# A fitted model's guesses for known or invented materials

Sr9Ga2B6 in P2/m
functional: ML-r²SCAN
predicted VBM–CBM gap: 0.00 eV